Estimates from a network trained on simulations for possibly hypothetical materials

* Ag1 Ga3 Hg1 Sb4 (P-43m): ML-r2SCAN+rVV10 hydrostatic bulk modulus 55 GPa
* Cr1 In1 P12 Rh2 Ru1 (P-1): ML-r2SCAN meta-GGA size of the spin polarisation at Fermi level 2.0 %
* Hf1 Na2 Ni1 O4 (Pc): ML-r2SCAN+U and HSE06 birefringence 0.087
* Mn3 Si2 V3 (R32): ML-r2SCAN meta-GGA resistivity times mean free path along best axis 13.4 ×10⁻¹⁶ Ω m²